Estimated by a model fitted to DFT

compound, system, functional, remark, result
rock-salt MgO, Nb on Mg's site next to Ti on Mg's site, surrogate HSE06, shallow levels aren't counted, +2/+1 transition level relative to the CBM (downward) 2.19 eV
θ-Al2O3, V_Al-V_Al complex, ML-HSE06, shallow levels aren't counted, charge transition level (-4/-5) below the conduction band minimum 3.45 eV